Estimates, from a fitted model

# ML-estimated band gap [eV]
TiS1.6O0.4 | 0.77
Cs2ZnGe2.85Ti0.15O8 | 4.7
CrSnSbO6 | 2.7
NaScS2O6 | 5.7
Ba2Si0.2Sn0.8Te2S2 | 1.5
NiSi3As3 | 0.8
CsKS | 3.2
CsLaSb2O7 | 3.6
CdSb1.92P0.08O6 | 3.4
tetragonal KPd2Br5 (#140) | 1.7
SrZn2SO2 | 3.4
NaPrSe2 | 2.8
TeGa2Se4 | 1.8
cubic Na2Sn3CoS8 (#227) | 1.5
Sr4RuH6 | 1.6
RbBaF3 | 9.9
BaGe3I8 | 2.5
tetragonal ZnGa0.98Sb0.02AlS4 (#82) | 3.9
Ni3SeO6 | 3.0
CsInGe2O6 | 4.2
Co8Sn4S15 | 0.64
In0.95Ga0.05N | 1.0
K0.6Na0.4Ag2PS4 | 2.9
LaPr4C2Cl7 | 1.7